Rough figures, taken from calculations and perturbed at random.

As for TiS₂(0001) contacted by SrPd₅(0001) (remark: this method failed a lab check: a barrier's change between two metals on one substrate), the hole Schottky barrier with approximate r2SCAN+rVV10 with HSE06 band edges comes out at about 0.3 eV.
For a substitutional Ga impurity (Ge or Si site) at the Si₀.₇₅Ge₀.₂₅-on-Si(001) interface (1.69×10¹⁴ cm⁻²) (remark: the alloy is an ordered stand-in), the transfer energy from bulk Si to bulk Si₀.₇₅Ge₀.₂₅ expected from approximate DFT-HSE06 is about -0.3 eV.
Density functional theory with approximate DFT-HSE06 puts the complex binding energy for (C_O-Hᵢ)••••• formed from C_O•••• + Hᵢ• (positive = bound) for substitutional carbon on the oxygen site complexed with a hydrogen interstitial (C_O–Hᵢ) in baddeleyite (ZrO₂) (remark: C_O–H_i(+5) may not be converged; the host may rearrange around C_O(+4)) at about -0.09 eV.
Approximate r2SCAN+rVV10 with HSE06 band edges predicts the VBM of AlInP₂ relative to KHgF₃ for AlInP₂(112) [zincblende (110)] grown on KHgF₃(110) to be 1.15 eV.
Method: approximate r2SCAN+rVV10 with HSE06 band edges; property: CBM of LaOI relative to MoTe₂; structure: a LaOI/MoTe₂ van der Waals heterostructure; value: 0.65 eV.
Density functional theory with approximate r2SCAN with HSE06 band edges puts the hole Schottky barrier for the LuSi/InGaP₂(110) interface (remark: this method failed its lab check) at 0.94 eV.
